Surrogate-model predictions

At the ML-HSE06 level, Zn on Ga's site next to Zn on Ga's site in zinc-blende GaP in F-43m shows an E_bind (positive means attraction) for neutral defects of 0.04 eV.
According to estimated HSE06, Ga on Ge's site next to Zn on Ge's site in diamond-cubic Ge in Fd-3m (remark: shallow levels aren't counted) has a (2-/1-) defect level above the top of the valence band of 0.27 eV.
At the ML-estimated HSE06 level, a vacancy of In next to interstitial O in bixbyite In2O3 in Ia-3 (remark: shallow levels aren't counted) shows a (0/1+) defect level above the top of the valence band of 1.52 eV.
According to ML-estimated HSE06, an Au_Si-B_Si pair in 3C-SiC in No. 216 (remark: shallow levels aren't counted) has a (2-/1-) defect level above the top of the valence band of 1.33 eV.
According to surrogate r2SCAN, Fe diffusing interstitially in rock-salt MgO (q=+3) has a migration barrier of 0.8 eV.
According to ML-predicted r2SCAN, Ta diffusing interstitially in garnet Y3Al5O12 (q=+2) has a migration barrier of 1.36 eV.
According to ML-estimated HSE06, a N_O-Ni_Zr pair in monoclinic ZrO2 in No. 14 has an E_bind (positive means attraction) for N_O^•••• + Ni_Zr′ → (N_O–Ni_Zr)^••• of 3.27 eV.
According to ML-predicted HSE06, a Co_i-Ni_i pair in Si-I (remark: shallow levels aren't counted) has a (0/1+) defect level below the bottom of the conduction band of 0.12 eV.
According to ML-predicted r2SCAN, the Te–vacancy pair moving on the O sublattice in zircon-type ZrSiO4 (q=-2) has a migration barrier of 4.37 eV.
According to surrogate HSE06, a Se_S-v_W pair in 2H-WS2 in No. 194 (remark: shallow levels aren't counted) has a (3-/2-) defect level above the top of the valence band of 1.48 eV.
According to ML-estimated HSE06, a Sr_Ga-Ti_Ga pair in wurtzite GaN in No. 186 has an E_bind (positive means attraction) for Fermi energy at mid-gap of 0.75 eV.
At the ML-HSE06 level, an In_Si-Te_N pair in beta-Si3N4 shows an E_bind (positive means attraction) for In_Si^× + Te_N^• → (In_Si–Te_N)^• of 1.61 eV.
At the ML-HSE06 level, a C_O-Sb_Y pair in cubic Y2O3 in No. 206 shows an E_bind (positive means attraction) for Fermi energy at the conduction band edge of -0.2 eV.
At the ML-estimated HSE06 level, a F_O-Mo_Hf pair in monoclinic HfO2 shows an E_bind (positive means attraction) for F_O^• + Mo_Hf^× → (F_O–Mo_Hf)^• of -0.01 eV.
According to surrogate HSE06, As on O's site next to Ta on Ga's site in beta-Ga2O3 in C2/m has an E_bind (positive means attraction) for As_O′ + Ta_Ga^• → (As_O–Ta_Ga)^× of 0.64 eV.
At the ML-predicted HSE06 level, Ga on Zn's site next to interstitial Na in wurtzite ZnO in P63mc shows an E_bind (positive means attraction) for Fermi energy at the conduction band edge of -0.53 eV.
According to ML-HSE06, a Br_O-Nb_Cu pair in cuprite Cu2O has an E_bind (positive means attraction) for Br_O^• + Nb_Cu^•• → (Br_O–Nb_Cu)^••• of -0.85 eV.
According to ML-estimated r2SCAN, Re diffusing interstitially in zinc-blende CdTe (q=+1) has a migration barrier of 0.86 eV.
According to surrogate HSE06, a Mg_Zr-v_Zr pair in monoclinic ordered Hf0.5Zr0.5O2 in No. 7 (atomically ordered alloy) (remark: shallow levels aren't counted) has a (1-/0) defect level above the top of the valence band of 1.41 eV.
At the ML-estimated HSE06 level, a Fe_Al-Ga_O pair in sapphire (Al2O3) shows an E_bind (positive means attraction) for Fe_Al′ + Ga_O′′ → (Fe_Al–Ga_O)′′′ of 0.08 eV.
At the estimated HSE06 level, a K_B-N_B pair in c-BN shows an E_bind (positive means attraction) for Fermi energy at the valence band edge of 1.2 eV.
According to ML-estimated HSE06, a N_Se-Fe_i pair in 2H-WSe2 in No. 194 (remark: shallow levels aren't counted) has a (0/1+) defect level above the top of the valence band of 1.02 eV.
According to surrogate HSE06, Fe on Ti's site next to a vacancy of Sr in tetragonal SrTiO3 in I4/mcm (remark: shallow levels aren't counted) has a (4-/3-) defect level above the top of the valence band of 3.19 eV.
According to ML-estimated HSE06, the complex formed by Te on the O site and a vanadium interstitial in alpha-quartz SiO2 (remark: shallow levels aren't counted) has a (1+/2+) defect level above the top of the valence band of 3.07 eV.